Predictions of a model fitted to DFT for materials that may not exist

- amorphous Hf35Al28Sn22In15 oxide: ML-r2SCAN+rVV10 (remark: a learned potential made the glass) formation energy -2.85 eV/atom
- Be4Al5V3O16 in Pmn21, (110) surface, from the bulk band edges: ML-r²SCAN ionization potential 5.03 eV
- C15H12N2O in P-1, C on the N site, defect formation energy minimized over growth conditions: ML-r2SCAN with HSE06 band edges (remark: further charges may be stable) formation energy with Fermi level in mid gap 1.09 eV
- Sr4LaMgSnRh3 in I4/mmm: ML-r²SCAN shear modulus 20.4 GPa
- NaTlSe in P1: ML-HSE06 predicted band gap 1.58 eV
- amorphous Si94Ca6 oxynitride with 39% N: ML-r2SCAN+rVV10 (remark: a learned potential made the glass) formation energy -2.15 eV/atom
- GeS2 (germanium disulfide) in P42/nmc: ML-r²SCAN formation energy -0.39 eV per atom
- a-SiO2–BaO–P2O5 (62.1 mol% SiO2, 32.6 mol% BaO, 5.3 mol% P2O5): ML-r²SCAN (remark: a learned potential made the glass) static dielectric constant 7.7
- Cs6CdGeSb4 in P21/m, single Cs ↔ Ge site swap, charge: 0: ML-r2SCAN+rVV10 energy to exchange two nearby atoms 2.19 eV
- Sb2O3F in Amm2: ML-r2SCAN+rVV10 shear modulus 33.5 GPa
- Sr7Cu8MgO16(010) surface in Cm, from the bulk band edges: ML-r2SCAN+U ionization potential 4.76 eV
- NbMnLiSn in F-43m: ML-HSE06 predicted band gap 0.00 eV
- Sc2InBSe6 in C2/m: ML-r2SCAN+rVV10 shear modulus 17.6 GPa
- Cu2TiZn in P63/mmc, (11-20) surface: ML-r²SCAN work function 4.62 eV
- Mg4TeSe3 in P3m1: ML-HSE06 predicted band gap 2.37 eV
- CaBr2(100)/AlP(110) interface: ML-r2SCAN+rVV10 (remark: this method failed a lab check) work of separation 0.52 J/m²
- Lu2ZnO4 in Cmc21: ML-r²SCAN hole mass 1.98 m_e
- Na2Pa2Si2S11 in P21/m: ML-r2SCAN+rVV10 hole mass 2.79 m_e
- Ca2Ga in I4/mmm: ML-r²SCAN resistivity at 300 K 30.0 μΩ cm
- Sr3Be2O5 in P21/c: ML-r²SCAN (remark: without LO-TO splitting) highest zone-center phonon frequency 1014 cm⁻¹
- ScMn2VO6 in R3: ML-r2SCAN+U hole mass 3.9 m_e
- a-Nb2O5–SiO2–La2O3 (34.6 mol% Nb2O5, 49.6 mol% SiO2, 15.8 mol% La2O3): ML-r2SCAN with HSE06's shift (remark: a learned potential made the glass; this method failed a lab check) predicted Tauc gap 4.53 eV
- a-ZrO2–largely disordered AgRe interface: ML-r²SCAN (remark: a learned potential made the glass) unrelaxed work of separation 0.96 J/m²
- a-S31P29Sb29Zr11: ML-r2SCAN+rVV10 (remark: a learned potential made the glass) Young's modulus 32.8 GPa
- R3m MoS2(0001) on F-43m ScPdSb(110): ML-r2SCAN+rVV10 (remark: this method failed a lab check) work of separation 0.70 J/m²
- Cu2Br(OH)3 bilayer: ML-r2SCAN+rVV10 (remark: this method failed a lab check) work of separation 0.668 J/m²
- NaZnLuF6 in Ccce: ML-r²SCAN bulk modulus 80 GPa
- Fm-3m CoSi2(111) on Pbam Ca2SnO4(010): ML-r2SCAN+rVV10 with HSE06 band edges (remark: this method failed a lab check) electron barrier 0.90 eV
- Fe2AlC in P63/mmc: ML-r²SCAN resistivity at 300 K 40.4 μΩ cm
- Cd(0001) on SrMoO4(112) (scheelite structure): ML-r2SCAN+rVV10 with HSE06 band edges electron barrier 0.90 eV
- a-WO3–Y2O3 (78.8 mol% WO3, 21.2 mol% Y2O3): ML-r2SCAN+rVV10 (remark: a learned potential made the glass) formation energy -2.73 eV/atom
- CdInPSe in R3m: ML-r2SCAN+rVV10 hole mass 0.52 m_e